# Predictions of a model fitted to DFT for real and hypothetical materials

ML-HSE06 run on Ba2YF7 (space group R3) finished: ε_inf = 2.33
ML-r2SCAN+U and HSE06 run on B₂HfO₁₅Ti₂V₆ (space group P3m1, No. 156) finished: ε_inf = 5.72
ML-r2SCAN run on La2Hf2O7 (space group C2/m) finished: ε_inf = 3.51
ML-r2SCAN+U and HSE06 run on CrF₇NaNi (space group Cmcm, No. 63) finished: ε_inf = 2.41
ML-r2SCAN run on BeGeMgO₄ (space group Pnma, No. 62) finished: high-frequency dielectric constant ε∞ (r2SCAN) = 3.05
ML-HSE06 run on NbO₂₅Ta₉ (space group I4̄, No. 82) finished: ε_inf = 4.34
ML-r2SCAN run on Cs4Hf4Cu3AgS12 (space group P21) finished: high-frequency dielectric constant ε∞ (r2SCAN) = 5.52
ML-HSE06 run on Ac₂O₄Rb₃Se₂Y (space group P1̄, No. 2) finished: ε_inf = 3.76